1. film of Ag (111) on Si-terminated W₅Si₃ (110) (W5Si3 structure): ML-r2SCAN+rVV10 (remark: this method failed a lab check) work of separation 2.0 J/m²